Neural-network predictions.

Rb2NbI2Br4 [C2/m] / ML-r2SCAN+rVV10 / hole effective mass: 7 m_0
LuHAs4O12 [P-1] / ML-r2SCAN / hole effective mass: 15 m_0
Fr2KHfOF5 [I4mm] / ML-r2SCAN / hole effective mass: 5 m_0
C10H8B2N4F4 [C2/m] / ML-r2SCAN+rVV10 / hole effective mass: 2.8 m_0
LiInP2 [P-42_1m] / ML-r2SCAN+rVV10 / hole effective mass: 0.7 m_0
Sr3GaP3 [R-3c] / ML-r2SCAN+rVV10 / hole effective mass: 0.8 m_0
Ca2ZnSbAs [Cmc2_1] / ML-r2SCAN+rVV10 / hole effective mass: 0.29 m_0
K2LiZnBr5 [Cmc2_1] / ML-r2SCAN+rVV10 / hole effective mass: 2.9 m_0
RbAl7O2N6 [Pnma] / ML-r2SCAN+rVV10 / hole effective mass: 2.5 m_0
LaY2MnSbSe7 [Ima2] / ML-r2SCAN+rVV10 / hole effective mass: 2.0 m_0
K2SnCl6 [Fmm2] / ML-r2SCAN+rVV10 / hole effective mass: 2.6 m_0
BaZnVF7 [I4/mmm] / ML-r2SCAN+U+rVV10 / hole effective mass: 29 m_0
NaZnBr3 [R-3] / ML-r2SCAN / hole effective mass: 3.0 m_0
SmMo2SbO9 [C2/c] / ML-r2SCAN / hole effective mass: 13 m_0
MgSnSe3 [C2] / ML-HSE06 with spin-orbit coupling where it matters, averaged at 300 K, over all directions / ⟨m_h*⟩ (HSE06): 0.9 m_0
CaMgPBr [R-3m] / ML-r2SCAN+rVV10 / hole effective mass: 1.5 m_0
C6H14Cl2O9 [C2/c] / ML-r2SCAN+rVV10 / hole effective mass: 13 m_0
KAsOSe [Cc] / ML-r2SCAN+rVV10 / hole effective mass: 2.3 m_0
Cs2NaTbBr6 [Fm-3m] / ML-r2SCAN+rVV10 / hole effective mass: 1.7 m_0
Rb3LiPu3S8 [R-3m] / ML-r2SCAN+rVV10 / hole effective mass: 2.5 m_0
C12H12Cl4Cu2N6 [C2/c] / ML-r2SCAN+rVV10 / hole effective mass: 11 m_0
AgBiTeSe [R3m] / ML-r2SCAN+rVV10 / hole effective mass: 0.5 m_0
NaPaAs2 [R-3m] / ML-r2SCAN+rVV10 / hole effective mass: 1.5 m_0
NiHfW3O12 [P1] / ML-r2SCAN / hole effective mass: 7 m_0